Neural-network predictions for real and hypothetical materials (not first-principles results):

amorphous SiO₂/HfO₂ with a mixed-oxide dipole layer (50% Ac, 50% P)
functional: ML-r²SCAN
remark: a learned potential made the glass; this method failed a lab check; the HfO2 is largely crystalline
gate threshold voltage shift: -0.501 V

amorphous SiO₂/HfO₂ with a mixed-oxide dipole layer (75% La, 25% Te)
functional: ML-r²SCAN
remark: a learned potential made the glass; this method failed a lab check; the HfO2 is largely crystalline
gate threshold voltage shift: -0.617 V

amorphous SiO₂/HfO₂ with a mixed-oxide dipole layer (75% La, 25% Sm)
functional: ML-r²SCAN
remark: a learned potential made the glass; this method failed a lab check; the HfO2 is largely crystalline
gate threshold voltage shift: -0.613 V

amorphous SiO2/HfO2 with an oxide layer of 75% Nb and 25% Ra
functional: ML-r²SCAN
remark: a learned potential made the glass; this method failed a lab check; the HfO2 is largely crystalline
gate threshold voltage shift: -0.558 V

amorphous SiO₂/HfO₂ with a mixed-oxide dipole layer (50% Ge, 50% Sc)
functional: ML-r²SCAN
remark: a learned potential made the glass; this method failed a lab check; the HfO2 is largely crystalline
gate threshold voltage shift: -0.090 V

a-SiO₂/a-HfO₂ heterostructure with a ternary oxide interlayer of 50 cation% Al and 50 cation% Ta at a cation sheet density of 10.9×10¹⁴ cm⁻²
functional: ML-r²SCAN
remark: a learned potential made the glass; this method failed a lab check; the HfO2 is largely crystalline
gate threshold voltage shift: 0.065 V

amorphous SiO2/HfO2 with an oxide layer of 75% Sc and 25% Sr
functional: ML-r²SCAN
remark: a learned potential made the glass; this method failed a lab check; the HfO2 is largely crystalline
gate threshold voltage shift: -0.453 V

amorphous SiO₂/HfO₂ with a mixed-oxide dipole layer (75% P, 25% B)
functional: ML-r²SCAN
remark: a learned potential made the glass; this method failed a lab check; the HfO2 is largely crystalline
gate threshold voltage shift: -0.428 V

a-SiO₂/a-HfO₂ heterostructure with a ternary oxide interlayer of 50 cation% Bi and 50 cation% V at a cation sheet density of 3.6×10¹⁴ cm⁻²
functional: ML-r²SCAN
remark: a learned potential made the glass; this method failed a lab check; the HfO2 is largely crystalline
gate threshold voltage shift: -0.458 V

amorphous SiO₂/HfO₂ with a mixed-oxide dipole layer (50% C, 50% Ti)
functional: ML-r²SCAN
remark: a learned potential made the glass; this method failed a lab check; the HfO2 is largely crystalline
gate threshold voltage shift: -0.274 V

amorphous SiO2/HfO2 with an oxide layer of 75% Ca and 25% Mo
functional: ML-r²SCAN
remark: a learned potential made the glass; this method failed a lab check; the HfO2 is largely crystalline
gate threshold voltage shift: -0.673 V

amorphous SiO₂/HfO₂ with a mixed-oxide dipole layer (50% La, 50% Eu)
functional: ML-r²SCAN
remark: a learned potential made the glass; this method failed a lab check; the HfO2 is largely crystalline
gate threshold voltage shift: -0.540 V

amorphous SiO2/HfO2 with an oxide layer of 50% Ba and 50% Yb
functional: ML-r²SCAN
remark: a learned potential made the glass; this method failed a lab check; the HfO2 is largely crystalline
gate threshold voltage shift: -0.917 V

amorphous SiO2/HfO2 with an oxide layer of 50% Ag and 50% Nd
functional: ML-r²SCAN
remark: a learned potential made the glass; this method failed a lab check; the HfO2 is largely crystalline
gate threshold voltage shift: -0.855 V

amorphous SiO2/HfO2 with an oxide layer of Te, at 10.9×10¹⁴ cations/cm²
functional: ML-r²SCAN
remark: a learned potential made the glass; this method failed a lab check; the HfO2 is largely crystalline
gate threshold voltage shift: -0.913 V

amorphous SiO₂/HfO₂ with a mixed-oxide dipole layer (75% Nb, 25% Ta)
functional: ML-r²SCAN
remark: a learned potential made the glass; this method failed a lab check; the HfO2 is largely crystalline
gate threshold voltage shift: -0.232 V

a-SiO₂/a-HfO₂ (Cs oxide layer, 3.6×10¹⁴ cations cm⁻²)
functional: ML-r²SCAN
remark: a learned potential made the glass; this method failed a lab check; the HfO2 is largely crystalline
gate threshold voltage shift: -2.185 V

amorphous SiO₂/HfO₂ with a mixed-oxide dipole layer (50% Ag, 50% Mg)
functional: ML-r²SCAN
remark: a learned potential made the glass; this method failed a lab check; the HfO2 is largely crystalline
gate threshold voltage shift: -0.789 V

amorphous SiO2/HfO2 with an oxide layer of 75% Ti and 25% Gd
functional: ML-r²SCAN
remark: a learned potential made the glass; this method failed a lab check; the HfO2 is largely crystalline
gate threshold voltage shift: -0.142 V

amorphous SiO₂/HfO₂ with a mixed-oxide dipole layer (75% Pa, 25% Nb)
functional: ML-r²SCAN
remark: a learned potential made the glass; this method failed a lab check; the HfO2 is largely crystalline
gate threshold voltage shift: -0.199 V

amorphous SiO2/HfO2 with an oxide layer of 50% Cs and 50% Sc
functional: ML-r²SCAN
remark: a learned potential made the glass; this method failed a lab check; the HfO2 is largely crystalline
gate threshold voltage shift: -1.089 V

amorphous SiO₂/HfO₂ with a mixed-oxide dipole layer (75% Lu, 25% Nd)
functional: ML-r²SCAN
remark: a learned potential made the glass; this method failed a lab check; the HfO2 is largely crystalline
gate threshold voltage shift: -0.326 V

amorphous SiO₂/HfO₂ with a mixed-oxide dipole layer (75% Gd, 25% Eu)
functional: ML-r²SCAN
remark: a learned potential made the glass; this method failed a lab check; the HfO2 is largely crystalline
gate threshold voltage shift: -0.451 V

amorphous SiO₂/HfO₂ with a mixed-oxide dipole layer (75% Ta, 25% Cr)
functional: ML-r²SCAN
remark: a learned potential made the glass; this method failed a lab check; the HfO2 is largely crystalline
gate threshold voltage shift: -0.305 V